These calculated values have been blurred a little, so none is exact

At the approximate HSE06 level, a vacancy of Zn next to a vacancy of Zn in wurtzite ZnO (remark: v_Zn–v_Zn(-4) may not be converged) shows a transition level above valence band (-3/-4) of 2.89 eV. At the approximate HSE06 level, a complex of substitutional P on the C site and substitutional S on the C site at nearest-neighbour separation in C (space group Fd-3m) shows a binding energy for P_C(0) + S_C(-1) → P_C–S_C(-1) of 1.8 eV. According to approximate HSE06, the Ge_Zr-V_O complex in monoclinic ZrO2 (space group P21/c) has a charge-neutral pair binding energy of 2.42 eV. According to approximate HSE06, the nearest-neighbour pair of Sn on the Si sublattice and Se substituting for Si in diamond cubic Si (space group Fd-3m) has a binding energy of the complex formed via Se_Si(0) + Sn_Si(0) → Se_Si–Sn_Si(0) of 0.81 eV. At the approximate HSE06 level, the nearest-neighbour pair of one O atom in an interstitial position and one Si atom in place of a host Ge atom in diamond-cubic Ge (space group Fd-3m) shows a E_B (neutral) of 1.19 eV. According to approximate HSE06, Ti on In's site next to interstitial O in bixbyite In2O3 has a binding energy of the complex formed via Ti_In(+1) + O_i(+1) → Ti_In–O_i(+2) of 0.06 eV. At the approximate HSE06 level, Hf migration by the interstitial mechanism in GaAs (space group F-43m) (zinc-blende, charge +2, unpaired electrons: 2) (remark: The search reached its limit of time before it had tried every likely hop, so a lower path is likelier than usual; If the spin changes on the way, to 0 unpaired electrons, the barrier in r2SCAN could be as low as 0.98 eV; If the spin changes on the way, to 0 unpaired electrons, the barrier in HSE06 could be as low as 1.01 eV) shows a migration enthalpy (in all three dimensions) of 1.9 eV. At the approximate HSE06 level, C on Si's site next to vanadium (V, which isn't a vacancy) on Si's site in 4H-SiC (space group P63mc) shows a transition level below conduction band (+1/0) of 2.6 eV. According to approximate HSE06, a nearest-neighbor pair of C on the Al site and a C_Al substitution in α-Al2O3 (remark: the host may rearrange around C_Al–C_Al(0); C_Al–C_Al(0) may not be converged) has a thermodynamic +2/0 level above the valence band of 2.63 eV. At the approximate r2SCAN level, the Mg_Al-V_Al pair in Al (space group Fm-3m) (fcc) shows an activation energy for migration (in all three dimensions) of 0.59 eV. At the approximate HSE06 level, the Li_Ga-Zr_Ga complex in β-Ga2O3 shows a ε(+2/+1) referenced to the valence band edge of 0.79 eV. At the approximate HSE06 level, the P_Te-P_Te complex in zinc-blende CdTe (remark: a lower state of P_Te–P_Te(+1) may be missing) shows a +1/-2 thermodynamic level (from VBM) of 1.08 eV. At the approximate HSE06 level, the nearest-neighbour pair of Sn substituting for In and one Se atom in place of a host P atom in zinc-blende InP shows a binding energy (positive if they attract) (Se_P(+1) + Sn_In(+1) + 2 e⁻ → Se_P–Sn_In(0)) of -0.51 eV. According to approximate r2SCAN, the interstitial Cu atom carrying total charge +2 in La2O3 (space group P-3m1) (hexagonal, unpaired electrons: 1) (remark: The lowest form's or the saddle's largest moves, in the smaller cell and then in HSE06, add up to over 0.8 Å, so HSE06's value is less sure) has an activation energy for migration (within the (0 0 1) plane) of 0.8 eV. At the approximate HSE06 level, the nearest-neighbour pair of F substituting for O and substitutional N on the O site in Si2N2O (space group Cmc21) shows a pair binding energy (F_O(+1) + N_O(0) → F_O–N_O(+1)) of -0.24 eV. At the approximate r2SCAN level, the interstitial As atom, q = -1 in GaN (wurtzite) (remark: In r2SCAN a form with the displaced host atom further from the guest, or the host further rearranged, lies up to 0.3 eV below the lowest compact form) shows an activation energy for migration (within the (0 0 1) plane) of 1.51 eV. According to approximate HSE06, a complex of one W atom in place of a host In atom and the Mg_Zn substitutional defect at nearest-neighbour separation in InGaZnO4 (space group P2/m) (an ordered alloy) (remark: Mg_Zn–W_In(+3) may not be converged; W_In(+3) may not be converged) has a fixed-charge binding energy for Mg_Zn(0) + W_In(+3) → Mg_Zn–W_In(+3) of 0.53 eV. At the approximate HSE06 level, Al in place of one Hf atom beside an Al_Hf substitution in HfO2 (space group Pca21) shows a binding energy evaluated at the conduction band's bottom of -0.05 eV. At the approximate HSE06 level, B substituting for Si next to C substituting for Si in low quartz (SiO2) shows a pair binding energy at total charge -1 of -0.32 eV. At the approximate HSE06 level, a V_F vacancy paired with a missing F atom in fluorite CaF2 (remark: at or just beyond a band edge in HSE06) shows a position of the -1/-2 level above the VBM of 9 eV. At the approximate HSE06 level, the nearest-neighbour configuration of Zn occupying one Al site and a single Hf atom replacing Al in wurtzite AlN (space group P63mc) shows a binding energy of the pair in charge state +1 of 0.21 eV. According to approximate HSE06, the Y_Zr substitutional defect and W on the Hf sublattice on neighbouring sites in Hf0.5Zr0.5O2 in hafnia's polar orthorhombic form, with Hf and Zr in alternate (001) planes has a binding energy of the complex formed via W_Hf(-1) + Y_Zr(-1) → W_Hf–Y_Zr(-2) of 0.09 eV.